Properties predicted by machine learning for real and hypothetical materials (not calculations)

Q: What does ML-r2SCAN + spin-orbit coupling give for BiTeSO$_6$F$_3$ in P1?
A: The valence-band linear Rashba/Dresselhaus spin-splitting coefficient is 0.0952 eV Å.

Q: What does ML-HSE06 give for TiTlIn$_2$Br$_6$ in P$\bar{1}$?
A: The estimated E$_g$^SOC is 2.22 eV.

Task: estimate the ML-r²SCAN result for a neutral vacant Ni site in NiCoO$_3$ in Pnma (under nickel-rich conditions).
Answer: unrelaxed formation energy E$_f$ 4.85 eV

Task: estimate the ML-r2SCAN+rVV10 result for Mg$_2$AgBSe$_4$ in I$\bar{4}$2m.
Answer: ab-plane hole mass 1.22 m0

Task: estimate the ML-r²SCAN result for Zr3CoCu2 in Cmmm.
Answer: interband ε$_2$ at 5 eV 10.4

Task: estimate the ML-r²SCAN result for GaAu$_2$Mg$_3$ in P4/mmm.
Answer: N(E$_F$) 0.293 per eV per atom

Task: estimate the ML-r²SCAN result for Mo$_6$Bi$_2$GdCs$_3$O$_{24}$ in P$\bar{3}$m1.
Answer: estimated E$_g$^SOC 3.47 eV

Task: estimate the ML-r²SCAN result for WRu$_5$Ta$_4$ in I$\bar{4}$m2.
Answer: abs. cross section per particle volume (small sphere in water, 400–700 nm) 7.74 μm²/μm³

Task: estimate the ML-r²SCAN result for Mo$_2$PuSi$_2$C in P4/mmm.
Answer: spin polarization P at the Fermi energy 25 %

Q: What does ML-r2SCAN+rVV10 give for melt-quenched amorphous SnZnInO$_x$ (Sn:Zn:In = 62:22:16) (remark: a learned potential made the glass)?
A: The mean cationic coordination number ⟨CN⟩ is 5.54.

Q: What does ML-r²SCAN give for Rh$_3$Sn$_4$CuAl$_2$YBa$_2$ in R3m?
A: The position of the lowest plasmon resonance is 12.5 eV.

Q: What does ML-r²SCAN give for NiPN in P4/nmm?
A: The elastic stiffness constant C$_{33}$ is 466 GPa.